Surrogate-model predictions for known or invented materials (not calculations).

Ir(111) bonded to NaCl(110) | ML-r2SCAN+rVV10 with HSE06 band edges | barrier height Φ_Bn 3.23 eV
Sr(111) on LaOBr(001) (matlockite structure) | ML-r2SCAN+rVV10 with HSE06 band edges | barrier height Φ_Bn 0.42 eV
TiN(001) bonded to CaSnO3(001) | ML-r2SCAN+rVV10 with HSE06 band edges | barrier height Φ_Bn 0.24 eV
Cd(0001) bonded to NaCl(110) | ML-r2SCAN+rVV10 with HSE06 band edges | barrier height Φ_Bn 2.65 eV
Hf(0001) bonded to ZnWO4(010) | ML-r2SCAN+rVV10 with HSE06 band edges | barrier height Φ_Bn 0.42 eV
CoAl(110) bonded to MgCO3(10−14) | ML-r2SCAN+rVV10 with HSE06 band edges | barrier height Φ_Bn 2.74 eV
Sb(0001) bonded to Sc2O3(110) | ML-r2SCAN+rVV10 with HSE06 band edges | barrier height Φ_Bn 3.18 eV
Nb(110) bonded to ThO2(111) | ML-r2SCAN+rVV10 with HSE06 band edges | barrier height Φ_Bn 1.70 eV
Pt(001) bonded to BaO(110) | ML-r2SCAN+rVV10 with HSE06 band edges | barrier height Φ_Bn 1.31 eV
Sb(0001) bonded to Sr-terminated SrHfO3(010) | ML-r2SCAN+rVV10 with HSE06 band edges | barrier height Φ_Bn 3.81 eV
Pt(111) on CaO(110) (rock salt structure) | ML-r2SCAN+rVV10 with HSE06 band edges | barrier height Φ_Bn 2.77 eV
Pt(001) bonded to KBr(001) | ML-r2SCAN+rVV10 with HSE06 band edges | barrier height Φ_Bn 2.69 eV
Pt(001) bonded to KCl(110) | ML-r2SCAN+rVV10 with HSE06 band edges | barrier height Φ_Bn 3.17 eV
Re(0001) on Sc2O3(110) (bixbyite structure) | ML-r2SCAN+rVV10 with HSE06 band edges | barrier height Φ_Bn 2.08 eV
Ir(001) on YTaO4(010) (M′-fergusonite structure) | ML-r2SCAN+rVV10 with HSE06 band edges | barrier height Φ_Bn 1.66 eV
Co(0001) bonded to HfSiO4(100) | ML-r2SCAN+rVV10 with HSE06 band edges | barrier height Φ_Bn 2.77 eV
Cr(110) bonded to BaF2(111) | ML-r2SCAN+rVV10 with HSE06 band edges | barrier height Φ_Bn 2.44 eV
Ir(001) bonded to bixbyite-type In2O3(110) | ML-r2SCAN+rVV10 with HSE06 band edges | barrier height Φ_Bn -0.03 eV
Ba(110) on YTaO4(010) (M′-fergusonite structure) | ML-r2SCAN+rVV10 with HSE06 band edges | barrier height Φ_Bn 0.60 eV
Co(0001) bonded to Li2O(111) | ML-r2SCAN+rVV10 with HSE06 band edges | barrier height Φ_Bn 5.21 eV
Au(001) bonded to TiO2-terminated SrTiO3(001) | ML-r2SCAN+rVV10 with HSE06 band edges | barrier height Φ_Bn 0.68 eV
In(101) on LaScO3(100) (orthorhombic perovskite structure) | ML-r2SCAN+rVV10 with HSE06 band edges | barrier height Φ_Bn 2.09 eV
Sn(100) bonded to NaF(110) | ML-r2SCAN+rVV10 with HSE06 band edges | barrier height Φ_Bn 3.46 eV
In(101) bonded to KTaO3(110) | ML-r2SCAN+rVV10 with HSE06 band edges | barrier height Φ_Bn -0.57 eV
K(110) on ZrO2(001) (baddeleyite structure) | ML-r2SCAN+rVV10 with HSE06 band edges | barrier height Φ_Bn 0.45 eV
Rh(111) bonded to Ta2O5(100) | ML-r2SCAN+rVV10 with HSE06 band edges | barrier height Φ_Bn 1.21 eV
Zn(0001) on MgO(001) (rock salt structure) | ML-r2SCAN+rVV10 with HSE06 band edges | barrier height Φ_Bn 3.57 eV
Cr(110) on NaTaO3(001) (orthorhombic perovskite structure) | ML-r2SCAN+rVV10 with HSE06 band edges | barrier height Φ_Bn 0.02 eV
Nb(110) bonded to ZnGa2O4(001) | ML-r2SCAN+rVV10 with HSE06 band edges | barrier height Φ_Bn 0.34 eV
Pd(001) bonded to LiF(001) | ML-r2SCAN+rVV10 with HSE06 band edges | barrier height Φ_Bn 6.48 eV
Ag(001) on MgF2(101) (rutile structure) | ML-r2SCAN+rVV10 with HSE06 band edges | barrier height Φ_Bn 2.90 eV
In(101) bonded to YF3(111) | ML-r2SCAN+rVV10 with HSE06 band edges | barrier height Φ_Bn 3.81 eV